# Values estimated by a neural network for real and hypothetical materials (not first-principles results)

Compound  Space group  Method  Reflectance (650 nm) [%]
Ba2Sr6Sc3Cr12Ag10Bi2  R-3m  ML-r2SCAN+rVV10  49